Machine-learning estimates, not calculations

A complex of F substituting for N and substitutional Y on the B sublattice in h-BN (P63/mmc) was studied in ML-estimated HSE06, where its reaction energy gain for F_N(+1) + Y_B(0) → F_N–Y_B(+1) equals 2.81 eV. Within ML-predicted HSE06, Te in place of one O atom beside an In atom occupying a Zr site in monoclinic ZrO2 (remark: shallow levels aren't counted) is found to have an energy of the +7/+5 transition above the valence band top of 0.15 eV. Substitutional arsenic on the aluminum sublattice paired with a chromium atom at an interstitial site in rhombohedral perovskite LaAlO3 was studied in ML-HSE06, where its binding energy, neutral complex from neutral partners equals 0.73 eV. Diffusing Pd interstitials carrying total charge +3 in GaN (wurtzite) was studied in ML-estimated HSE06, where its migration barrier equals 1.31 eV. Within estimated HSE06, the nearest-neighbour pair of the Lu_In substitutional defect and one Li atom in an interstitial position in crystalline InGaZnO4, with Ga and Zn ordered in rows is found to have a binding energy evaluated at the valence band's top of 0 eV. Within surrogate HSE06, the Na-on-Hf substitution directly beside the In-on-Hf substitution in m-HfO2 (remark: shallow levels aren't counted) is found to have a transition level below conduction band (+1/0) of 5.2 eV. The 1NN complex of a single Sc atom replacing Si with a single Zn atom replacing Si in silicon was studied in surrogate HSE06, where its pair binding energy for a Fermi level at the conduction band's bottom equals 0.04 eV. The Cl_N-N_O complex in Si2N2O (Cmc21) was studied in surrogate HSE06 (remark: shallow levels aren't counted), where its transition level above valence band (-1/-3) equals 6.24 eV. Within estimated HSE06, an As atom occupying an O site paired with a Li_Al substitution in theta-Al2O3 is found to have a neutral-state association energy of 4.39 eV. Within ML-HSE06, a S_O substitution beside hafnium in place of one silicon atom in α-quartz SiO2 (P3221) is found to have an energy gain upon Hf_Si(0) + S_O(+2) → Hf_Si–S_O(+2) of 1.87 eV. Within estimated HSE06, Ge on W's site next to Ti on W's site in bulk 2H-WSe2 is found to have a binding energy for all-neutral constituents of 0.01 eV. The first-neighbour pair formed by Ag at a site normally held by C and the C interstitial in diamond was studied in estimated HSE06 (remark: shallow levels aren't counted), where its E_C − ε(+1/0) equals 3.14 eV. Within ML-predicted HSE06, substitutional Sn on the Hf sublattice paired with a C atom at an interstitial site in hafnon, HfSiO4 is found to have a binding energy (attraction positive) for Sn_Hf(0) + C_i(0) → Sn_Hf–C_i(0) of 0.65 eV. S migration by the vacancy mechanism in CdTe (F-43m) (zinc-blende, on Te's site, paired with a vacancy of Te, charge 0) was studied in ML-predicted r2SCAN, where its migration barrier equals 1.59 eV. W_Ga + V_Ga complex in the -3 charge state in Ga2O3 (C2/m) (β-phase) was studied in ML-estimated r2SCAN, where its migration energy equals 2.62 eV. Vacancy-mediated I diffusion in SiC (P63mc) (4H, on Si's site, paired with a vacancy of Si, charge -1) was studied in ML-predicted HSE06, where its diffusion barrier equals 5.1 eV.